Estimated by a model fitted to DFT

With ML-estimated hybrid DFT (HSE06), we obtain for the (Cᵢ + Hf_Si) complex in β-silicon nitride (P6₃/m, hexagonal) an Eb (neutral pair from neutral constituents, > 0 is attractive) of 0.77 eV.
With ML-estimated hybrid DFT (HSE06), we obtain for P on O's site next to Re on La's site in hexagonal La2O3 (P-3m1) (remark: shallow levels aren't counted) a (+/3+) charge transition level above the VBM of 2.45 eV.
Calculations on the (Feᵢ + P_Si) complex in 4H-silicon carbide with surrogate hybrid DFT (HSE06) (remark: shallow levels aren't counted) yield a (0/+) charge transition level below the CBM of 0.06 eV.
Calculations on the (Nᵢ + Sr_Sn) complex in cassiterite (tin dioxide) with ML-estimated hybrid DFT (HSE06) (remark: shallow levels aren't counted) yield a (+/2+) charge transition level above the VBM of 0.12 eV.